Estimates, from a fitted model

# ML-estimated volume per atom [Å³/atom]; ML-estimated enthalpy of formation [eV/atom]; ML-estimated coefficient of thermal conductivity [W/(m K)]
BiLa₃I₃: 38, -1.5, 2.12
I₄H₅S₂NF₂ (P2₁/c): 21, -0.43, 0.76
CdH2O8S2: 11.6, -1.4, 1.47
CoH₁₂C₆Br₈O₈: 15.5, -0.63, 1.61
NbBr₄F: 29, -1.4, 0.81
BNi₃Cl: 12.0, -0.41, 21.9
AuNiY: 18.5, -0.60, 19.2
Ti2Al0.32Cu0.68N: 12.6, -1.1, 12.3
AlPC3Cl3F8: 17.5, -1.8, 1.64
Ge2BiBrF6: 19.1, -2.0, 0.91
BSeCl: 25, -0.56, 4.05
C6H5As0.92Ge0.08N2S2: 13.1, 0.13, 2.47
Cs₅Zn₄SbSn₅S₁₇F₄: 27, -1.2, 0.63
CaAs2S4: 23, -0.78, 1.42
CoSrS₃: 20, -1.1, 1.40
YGd2IO4: 18.1, -3.5, 2.39
Hf₂Rb₂O₅: 16.7, -3.2, 2.60
ZrN₈Cl₆: 22, -0.50, 1.50
Na₂LiBO₃: 10.7, -2.3, 1.99
GaC₈O₅: 15.6, -0.40, 5.8
Ge₆Ir₇Pt₄: 14.9, -0.33, 5.2
SrIn2Se1.2Te2.8: 33, -0.9, 0.71
H₃Na₂ON: 11.8, -0.9, 3.24
Fe₃Rb₇Se₈: 33, -1.1, 0.97
SrGe₆: 22, -0.22, 6.0
CsBr2F: 33, -1.5, 0.484
Na₂Cs: 61, 0.01, 20.1
AlRb₂As₂: 32, -0.67, 1.07
Na₂H₁₀C₃N₁₄: 10.2, -0.04, 1.88
Fe₂Dy₅B₆: 14.6, -0.53, 4.08
Ba₃C₄H₂₀N₂O₁₂P₄: 10.7, -1.3, 1.19
gallium vanadate: 11.9, -2.3, 3.86